# Surrogate-model predictions (not simulated directly)

Hf2ScFe6Ge2 (Amm2, orthorhombic) | ML-r2SCAN | formation energy: -0.32 eV per atom
LiCo4Be2As2 (P4/mmm, tetragonal) | ML-r2SCAN | formation energy: -0.17 eV per atom